These calculated values have been blurred a little, so none is exact

| compound | case | theory | E_B (neutral) [eV] |
|---|---|---|---|
| polar orthorhombic HfO2 | La at a site normally held by Hf with the O vacancy as its nearest neighbour | approximate HSE06 | 4.08 |